perovskite yttrium scandate, antisite scandium on the yttrium sublattice by ML-DD-RSH-CAM (remark: further charges may be stable) → donor level (+1/0) above E_v 1.21 eV
Ca3Ta/a-Al2O3 stack by ML-r2SCAN (remark: a learned potential made the glass) → unrelaxed interfacial separation energy per unit area 2.85 J/m²